Neural-network predictions for known or invented materials (not calculations).

formula; space group; system; functional; result
PdNa₂Te₂; Cmc2₁, #36; -; ML-r2SCAN+rVV10; mean electron effective mass 0.50 electron masses
V₂CuCaO₇; Pnma, #62; neutral missing vanadium atom, in the vanadium-rich limit; ML-DFT-r2SCAN; formation energy 11.49 eV
Al₁₁RuSr; C2/m, #12; -; ML-DFT-r2SCAN; bulk modulus 89 GPa
PoBi₂Pd₅Se₅; P3, #143; -; ML-DFT-HSE06; estimated band gap 0.00 eV